Machine-learning estimates, not calculations

Compound & Method & Remark & Work of separation [J m-2] \\
\hline
Pm-3m Ti3AlN(100) on P4/mmm NbIr(101) & ML-predicted r²SCAN+rVV10 & - & 3.84 \\
palladium ditelluride (0001) (P-3m1) on a Ba2ZrO4(001) (I4/mmm) substrate & ML-predicted r²SCAN+rVV10 & this method failed a lab check: work of separation & 0.46 \\
dimolybdenum boride (211) (I4/mcm) on a diplatinum silicide (112) (I4/mmm) substrate & ML-predicted r²SCAN+rVV10 & - & 3.82 \\
ytterbium(100) (Fm-3m) on a lead fluoride (111) (Fm-3m) substrate & ML-predicted r²SCAN+rVV10 & this method failed a lab check: work of separation & 1.94 \\
LaPd3(110) (Pm-3m) on a SrP(10-10) (P-62m) substrate & ML-predicted r²SCAN+rVV10 & this method failed a lab check: work of separation & 2.21 \\
hafnium disilicide (021) (Cmcm) on an iron(110) (Im-3m) substrate & ML-predicted r²SCAN+rVV10 & - & 3.83 \\
P4/mmm TiAlN2(110) [rock salt (100)] on F-43m CdS(110) & ML-predicted r²SCAN+rVV10 & this method failed a lab check: work of separation & 0.74 \\
barium zirconate (100) (Pm-3m) on a magnesium germanium phosphide (001) (I-42d) substrate & ML-predicted r²SCAN+rVV10 & - & 1.29 \\
lead(111) (Fm-3m) on a lithium fluoride (100) (Fm-3m) substrate & ML-predicted r²SCAN+rVV10 & this method failed a lab check: work of separation & 0.24 \\
Fd-3m LaMg2(111) on P4/mmm FePt(101) & ML-predicted r²SCAN+rVV10 & - & 3.15 \\
copper(111) (Fm-3m) on a Ti2GaN(0001) (P63/mmc) substrate & ML-predicted r²SCAN+rVV10 & - & 4.29 \\
LiPd(0001) (P-6m2) on a TaIr3(111) (Pm-3m) substrate & ML-predicted r²SCAN+rVV10 & - & 3.87 \\